Surrogate-model predictions

formula; functional; remark; result
fluorite-type NiSi2 (111) on a tetragonal Ta2Si (112) substrate; ML-predicted r2SCAN+rVV10; -; separation work 3.61 J m-2
cubic NaCl (100) on a triclinic HfZrO4 (101) [baddeleyite (-101)] substrate; ML-predicted r2SCAN+rVV10; -; separation work 0.55 J m-2
hexagonal HfB2 (0001) on a trigonal Ge2As2Te5 (0001) substrate; ML-predicted r2SCAN+rVV10; this method failed a lab check: work of separation; separation work 2.29 J m-2
bcc Cs (100) on a tetragonal KGa3 (112) substrate; ML-predicted r2SCAN+rVV10; this method failed a lab check: work of separation; separation work 0.82 J m-2
α-V3S (101) on a tetragonal Li2CN2 (101) substrate; ML-predicted r2SCAN+rVV10; this method failed a lab check: work of separation; separation work 0.98 J m-2
R-3m RbPrSe2(0001) on I-42d AgAlTe2(101); ML-predicted r2SCAN+rVV10; -; separation work 0.28 J m-2
Pmc21 ScAlN2(010) [wurtzite (10-10)] on P2/c ScTaO4(010); ML-predicted r2SCAN+rVV10; -; separation work 1.78 J m-2
cubic ScAl3 (100) on an orthorhombic Y3Ge5 (011) substrate; ML-predicted r2SCAN+rVV10; -; separation work 2.21 J m-2
tetragonal Zr3Si (100) on a B2 TbMg (110) substrate; ML-predicted r2SCAN+rVV10; -; separation work 2.23 J m-2
hexagonal NiSb (0001) on a cubic Si (111) substrate; ML-predicted r2SCAN+rVV10; this method failed a lab check: work of separation; separation work 3.77 J m-2
cubic Fe3O4 (100) on a monoclinic Ni3Sn4 (001) substrate; ML-predicted r2SCAN+rVV10; -; separation work 1.57 J m-2
Mo(110) on Sn-ended SrSnO3(010) (orthorhombic perovskite structure); ML-predicted r2SCAN+rVV10; this method failed a lab check: a work of adhesion's change between two substrates; ideal work of separation (W_sep) 3.01 J m-2
tetragonal Nb5Te4 (100) on a cubic Lu2Ti2O7 (110) substrate; ML-predicted r2SCAN+rVV10; this method failed a lab check: work of separation; separation work 0.89 J m-2
trigonal AlPO4 (0001) on a rhombohedral CaCO3 (0001) substrate; ML-predicted r2SCAN+rVV10; -; separation work 1.6 J m-2
film of Zr (0001) on O-terminated PtCoO2 (0001); ML-predicted r2SCAN+rVV10; this method has passed no lab check, and failed one on pairs that react; ideal work of separation (W_sep) 5.87 J m-2
P-3m1 Ta2C(0001) on P42/m La2Pd2O5(110); ML-predicted r2SCAN+rVV10; this method failed a lab check: work of separation; separation work 3.31 J m-2